Approximate values: calculated results with some random noise added.

Density functional theory with approximate PBE0 puts the binding energy (positive if they attract) (O_i(0) + O_i(0) → O_i–O_i(0)) for interstitial oxygen adjacent to interstitial oxygen (O_i–O_i) in sapphire (Al2O3) at 0.2 eV.
What does approximate HSE06 give for the metastable transition level above valence band (0/-1) of a substitutional zirconium impurity at the scandium site adjacent to a scandium vacancy defect (Zr_Sc–Vac_Sc) in cubic Sc2O3? 1.1 eV.
Note that the approximate r²SCAN segregation energy (from the interior of Si0.75Ge0.25) for the Si0.75Ge0.25/Si(110) heterostructure with an interfacial Ge or Si atom replaced by Sb (1.19 x 10^14 cm^-2) (remark: the alloy is an ordered stand-in) is about 0.03 eV.
Evaluating the metastable transition level above valence band (-1/-2) for a substitutional carbon impurity at the nitrogen site adjacent to interstitial hydrogen (C_N–H_i) in BN (F-43m) with approximate HSE06 gives 4.3 eV.
What does approximate HSE06 give for the transition level above valence band (-2/-3) of a substitutional fluorine impurity at the carbon site adjacent to a silicon vacancy defect (F_C–Vac_Si) in 4H-SiC? 2.3 eV.
For monolayer BiOCl stacked on monolayer PbFI, the approximate r2SCAN+rVV10 with HSE06 band edges electron barrier from the lower sheet into the upper is about -0.32 eV.
With approximate dielectric-dependent hybrid + spin-orbit coupling, the hole barrier from the first layer into the second for the AgTaO3/NaSb0.25Nb0.75O3 interface, (001) orientation, at the in-plane lattice constant of NaNb0.75Sb0.25O3 is 0.78 eV.
The approximate r2SCAN with HSE06 band edges prediction for the hole barrier of the PtGa2/ZnTe (001) contact (remark: this method failed a lab check: a barrier's change between two contacts on one III–V crystal; this method failed a lab check: a barrier's change between two nitrides or other such compounds on Si or Ge) is about 0.96 eV.
Note that the approximate PBE0 transition level above valence band (+2/0) for a substitutional boron impurity at the magnesium site adjacent to interstitial hydrogen (B_Mg–H_i) in MgO is 3.42 eV.
